Ag(111) on AlN(11−20) (wurtzite structure) was studied in ML-r²SCAN+rVV10 with HSE06 band edges, where its electron barrier height equals 3.01 eV.
Ni(111) on LaOBr(001) (matlockite structure) was studied in ML-r²SCAN+rVV10 with HSE06 band edges, where its electron barrier height equals 1.44 eV.
Be(0001) bonded to KCl(001) was studied in ML-r²SCAN+rVV10 with HSE06 band edges, where its electron barrier height equals 4.44 eV.
Pt(001) bonded to BaF<sub>2</sub>(110) was studied in ML-r²SCAN+rVV10 with HSE06 band edges, where its electron barrier height equals 4.82 eV.
Within ML-r²SCAN+rVV10 with HSE06 band edges, Mo(110) on Li2CO3(001) (zabuyelite structure) is found to have an electron barrier height of 3.33 eV.
Within ML-r²SCAN+rVV10 with HSE06 band edges, Ni(111) bonded to TiO2-terminated BaTiO<sub>3</sub>(001) is found to have an electron barrier height of 0.14 eV.
Pb(001) on HfSiO4(101) (zircon structure) was studied in ML-r²SCAN+rVV10 with HSE06 band edges, where its electron barrier height equals 3.62 eV.
Tl(0001) on CuAlO2(01−12) (delafossite structure) was studied in ML-r²SCAN+rVV10 with HSE06 band edges, where its electron barrier height equals 1.22 eV.
Pd(111) bonded to Li<sub>3</sub>PO<sub>4</sub>(110) was studied in ML-r²SCAN+rVV10 with HSE06 band edges, where its electron barrier height equals 5.18 eV.
Within ML-r²SCAN+rVV10 with HSE06 band edges, Cu(111) on YF3(001) (β-YF3 structure) is found to have an electron barrier height of 4.50 eV.
Li(110) bonded to Y<sub>2</sub>Si<sub>2</sub>O<sub>7</sub>(110) was studied in ML-r²SCAN+rVV10 with HSE06 band edges, where its electron barrier height equals 1.25 eV.
Al(111) on GaPO4(01−12) (berlinite structure) was studied in ML-r²SCAN+rVV10 with HSE06 band edges, where its electron barrier height equals 1.97 eV.
Os(0001) on ZrO2(001) (baddeleyite structure) was studied in ML-r²SCAN+rVV10 with HSE06 band edges, where its electron barrier height equals 1.71 eV.
Cr(110) bonded to Pb-terminated PbTiO<sub>3</sub>(100) was studied in ML-r²SCAN+rVV10 with HSE06 band edges, where its electron barrier height equals 0.63 eV.
RuAl(110) bonded to bixbyite-type In<sub>2</sub>O<sub>3</sub>(110) was studied in ML-r²SCAN+rVV10 with HSE06 band edges, where its electron barrier height equals -0.36 eV.
Os(0001) bonded to CaO(110) was studied in ML-r²SCAN+rVV10 with HSE06 band edges, where its electron barrier height equals 2.27 eV.